ML-r2SCAN and r2SCAN+rVV10 predicts that tetragonal CdHgCa2Se4 (I-42m, no. 121) has an electronic dielectric constant of 5.4.
ML-r2SCAN+U+rVV10 predicts that AgRbMnI4 (I-4) has a m_e* of 0.8 m_e.
ML-r²SCAN predicts that orthorhombic Ni9Ti3Ta4Mg8 (Ama2, no. 40) has a bare plasma frequency ω_pl of 2.0 eV.
ML-r²SCAN predicts that monoclinic CrMn2Na3S6 (C2/m, no. 12) has a ΔE_f of -1.2 eV/atom.
ML-HSE06 gives a (10-17)-oriented surface of rhombohedral InSc3O6 (R3, no. 146) (from the bulk band edges) an E_vac − E_VBM of 7.3 eV.
ML-r2SCAN, quasi-harmonic to first order gives trigonal In5Cu6Mn (P-3m1, no. 164) a mean linear thermal expansion coefficient at 300 K from r2SCAN of 21 10⁻⁶/K.
ML-r²SCAN predicts that a (110)-oriented surface of tetragonal Cd2Mg5P6 (I-42d, no. 122) has a surface formation energy of 0.7 J m-2.
ML-r2SCAN and HSE06 predicts that Sr3IrO6 (P21/c) has a static ε_r of 17.